Estimates, from a fitted model

For each compound: ML-estimated forbidden gap [electron-volts]; ML-estimated bulk modulus K [GPa]
Cs2AgBiBr2.78I3.22 2.06, 20.8
CaN₇Si₄Y 4.83, 185
Mg2InCu0.08Ag0.92Se4 (space group I-42m) 1.95, 49.0
Rb6ZnMn2As4 1.10, 21.5
Mg₃Sb₁.₈₆Bi₀.₁₄ 0.63, 39.7
Co0.15Fe0.85Se 0.76, 40.8
As₄Ba₄Sn 0.69, 36.3
Ga₀.₄In₀.₆N (space group F4̄3m, no. 216) 1.50, 150
Be₃B₁.₀₇Sb₀.₉₃S₆ 2.75, 48.3
EuB₀.₈Al₁.₂As₂ 0.75, 64
CsPrSe₃Zn 2.52, 24.7
Y₀.₀₆In₀.₉₄CrO₃ 2.64, 215
GdFe2BiSe6 0.57, 43.8
NaGaS2O6 5.66, 39.1
AsSb₃Sn₂Zn₂ (space group C2, no. 5) 0.35, 54
EuS₄SiZn 2.69, 47.9
Mg3(FeO3)2 2.25, 167
Ti₀.₆Zr₀.₄O₂ 3.55, 170
GeMgP₂ 2.08, 71
Zn₀.₉₂Hg₀.₀₈S 3.00, 75
Li₁.₂Ag₀.₈TiTeO₆ 3.00, 107
BaCs₂Nb₂Se₁₁ 1.51, 17.7
Zn₀.₀₅Ga₀.₉₅Sb₀.₉₄O₀.₀₆ 0.63, 58
Ba₃Gd₂Nb₄S₁₆ 1.70, 50
Li₀.₉Zn₀.₁P₃Ga₀.₀₆Ge₁.₉₄ 1.71, 59
K₁₄Mn₃S₁₈Si₄ 3.06, 25.5
Ag₀.₉₅Cs₀.₀₅MgGdO₃ 3.62, 122
Zn₁.₈₄Cd₀.₁₆InAgSe₄ 1.43, 53
NaCuZr₀.₇Ge₀.₃S₃ 1.59, 47.5
HoSbSSeO 0.91, 60
FeO₆Sr₃Ti 1.38, 129
Ba2YbTaO5.64S0.36 3.68, 130